Estimated by a model fitted to DFT

Task: estimate the estimated r²SCAN+rVV10 result for P4/nmm LaCuOSe(100) on Fm-3m Mg2Si(110).
Answer: work of separation 0.9 J/m^2

Task: estimate the estimated r²SCAN+rVV10 result for R-3c Ti2O3(0001) on P-3m1 Pd3P2S8(0001) (remark: this method failed a lab check: work of separation).
Answer: work of separation 0.7 J/m^2

Q: What does estimated r²SCAN+rVV10 give for Tl(0001) on ZrC(110) (rock salt type) (remark: this method has passed no lab check, and failed one on pairs that react)?
A: The work of separation is 1.8 J/m^2.

Task: estimate the estimated r²SCAN+rVV10 result for P42/mnm Ti2N(210) on Fm-3m DyH2(111).
Answer: work of separation 2 J/m^2

Q: What does estimated r²SCAN+rVV10 give for R32 Ni3S2(10-11)/R-3m NaLuS2(10-14) (remark: this method failed a lab check: work of separation)?
A: The work of separation is 1.1 J/m^2.

Q: What does estimated r²SCAN+rVV10 give for P-31m BaSb2O6(10-12)/R-3m CaCN2(01-12)?
A: The work of separation is 1 J/m^2.

Task: estimate the estimated r²SCAN+rVV10 result for I-42d AgGaSe2(101)/Amm2 BaTiO3(100).
Answer: work of separation 0.4 J/m^2

Q: What does estimated r²SCAN+rVV10 give for Fm-3m ErAs(100)/R-3c Al2O3(0001) (remark: this method failed a lab check: work of separation)?
A: The work of separation is 1.3 J/m^2.

Task: estimate the estimated r²SCAN+rVV10 result for P4/mbm Hf3Si2(100)/C2/m NbSb2(001).
Answer: work of separation 3 J/m^2

Task: estimate the estimated r²SCAN+rVV10 result for Hf(0001) on ReB2(10−10) (rhenium diboride type) (remark: this method has passed no lab check, and failed one on pairs that react).
Answer: work of separation 5.5 J/m^2

Task: estimate the estimated r²SCAN+rVV10 result for Fm-3m Ir(110)/P-3m1 Ta2C(10-10).
Answer: work of separation 7.1 J/m^2

Q: What does estimated r²SCAN+rVV10 give for Ga(010) on MoC(10−11) (tungsten carbide type) (remark: this method has passed no lab check, and failed one on pairs that react)?
A: The work of separation is 2.9 J/m^2.

Q: What does estimated r²SCAN+rVV10 give for P63/mmc PtSb(10-11)/P-3m1 PtTe2(0001)?
A: The work of separation is 1 J/m^2.

Task: estimate the estimated r²SCAN+rVV10 result for Pm-3m TaIr3(111) on F-43m AgI(111)B (remark: this method failed a lab check: work of separation).
Answer: work of separation 1.4 J/m^2

Q: What does estimated r²SCAN+rVV10 give for Pm-3m LaSn3(100) on R-3m BaGeF6(01-12) (remark: this method failed a lab check: work of separation)?
A: The work of separation is 1.2 J/m^2.

Q: What does estimated r²SCAN+rVV10 give for Im-3m Fe(110) on R-3m BaNiF6(11-20) (remark: this method failed a lab check: work of separation)?
A: The work of separation is 2.4 J/m^2.